Surrogate-model predictions for materials that may not exist (not first-principles results).

We ran ML-r²SCAN+rVV10 on the (13-1) Co7FeAs8 surface (Pm) and found that its work function φ is 4.99 eV.

We ran ML-DFT-PBEsol on Pt2HgCu4Pr (P2_1) and found that its resistivity ρ at 300 K is 20.4 uOhm cm.

We ran ML-DFT-r2SCAN on a neutral V_Tc center in Tc2Ba3O9 (R-3m) (Tc-rich conditions) and found that its E_f is 5.65 eV.

When a S_Cl center in TaI2Cl2 (Immm) is calculated with ML-DFT-HSE06 (remark: further charges may be stable), the acceptor level (−/0) above Ev is 1.13 eV.

We ran ML-DFT-r2SCAN on Yb(CH3ON)2(HCO2)3 (C2) and found that its mh* is 8.9 m_e.

We ran ML-DFT-r2SCAN on the (100) surface of K2LiVO4 (P212121) and found that its E_surf is 0.46 J m-2.

We ran ML-r²SCAN+rVV10 on VSe2I2 in bilayer form (remark: this method failed a lab check) and found that its W_sep is 0.230 J m-2.

We ran ML-DFT-r2SCAN on K4Ta3Ag6P3F2 (Imma) and found that its formation energy per atom is -0.79 eV atom⁻¹.

When Tl2BaTe2Se6 (P-1) is calculated with ML-r²SCAN+rVV10, the predicted band gap is 0.79 eV.

When amorphous Ni56Si29Nb15 is calculated with ML-DFT-r2SCAN (remark: a learned potential made the glass; the modulus is about 15% above a fully relaxed glass's), the modulus of elasticity is 155 GPa.

We ran ML-r²SCAN+rVV10 on the thorium(111)/lead chlorofluoride (001) interface, fit 2 (remark: this method failed a lab check) and found that its ideal work of separation is 1.00 J m-2.

When Mn6Th6Y3C (P-1) is calculated with ML-DFT-r2SCAN, the plasma frequency is 1.40 eV.

We ran ML-r²SCAN+rVV10 on LaBr2 in bilayer form (remark: this method failed a lab check) and found that its W_sep is 0.201 J m-2.

We ran ML-DFT-r2SCAN on In2AgBa5 (I4/mcm) and found that its predicted band gap is 0.00 eV.

When PtNiCuCo (Pmm2) is calculated with ML-DFT-r2SCAN, the predicted band gap is 0.00 eV.

We ran ML-DFT-r2SCAN on CuCoO5P (P-1) (T = 300 K) and found that its lattice thermal conductivity without isotope scattering is 5.9 W m-1 K-1.